Machine-learning estimates, not calculations

Calculations on a CoSn₂(110) [I4/mcm]/In₂Si₂O₇(010) [C2/m] junction with ML-r2SCAN+rVV10 (remark: this method failed a lab check: work of separation) yield a work of separation (WoS) of 1.54 J/m².
Calculations on a Hf₅Te₄(110) [I4/m]/Sb₂Te₃(0001) [R-3m] junction with ML-r2SCAN+rVV10 (remark: this method failed a lab check: work of separation) yield a work of separation (WoS) of 0.61 J/m².
With ML-r2SCAN+rVV10, we obtain for a SrCu₂O₂(101) [I4₁/amd]/CuBSe₂(101) [I-42d] junction a work of separation (WoS) of 1.34 J/m².
With ML-r2SCAN+rVV10, we obtain for a Fe₃C(110) [Pnma]/SiC₂N₄(111) [Pn-3m] junction (remark: this method failed a lab check: work of separation) a work of separation (WoS) of 1.47 J/m².
Calculations on Im-3m Na(100) on Im-3m Ta(110) with ML-r2SCAN+rVV10 yield a work of separation (WoS) of 1.2 J/m².
With ML-r2SCAN+rVV10, we obtain for Ni(001) on BaSO4(100) (baryte structure) (remark: this method failed a lab check: a work of adhesion's change between two substrates) an interfacial cleavage energy of 0.71 J/m².
With ML-r2SCAN+rVV10, we obtain for a Zr₂Si(001) [I4/mcm]/Ir₂P(110) [Fm-3m] junction a work of separation (WoS) of 4.71 J/m².
With ML-r2SCAN+rVV10, we obtain for Ga(010) on B-ended AlB2(0001) (aluminium diboride structure) (remark: this method has passed no lab check, and failed one on pairs that react) an interfacial cleavage energy of 2.05 J/m².